Approximate values from a learned model (not calculations)

[ML-HSE06 hybrid DFT] Cl6HgPuTl (C2): predicted electronic band gap = 2.97 eV
[ML-HSE06 hybrid DFT] Al2N4Sr3 (Pnna): predicted electronic band gap = 3.09 eV
[ML-HSE06 hybrid DFT] Ta5Ag5SbSe7 (Immm): predicted electronic band gap = 0.00 eV
[ML-HSE06 hybrid DFT] Au3MgO6PtSc (P6_322): predicted electronic band gap = 2.30 eV
[ML-HSE06 hybrid DFT] Cs2O4TlW (I-4m2): predicted electronic band gap = 1.42 eV
[ML-HSEsol] Ag15B8Ga7GdHO32 (P1): predicted electronic band gap = 2.12 eV
[ML-HSE06 hybrid DFT] Ba32STe31 (R3m): predicted electronic band gap = 2.33 eV
[ML-HSE06 hybrid DFT] Al8Co3MnS16 (P-4m2): predicted electronic band gap = 1.79 eV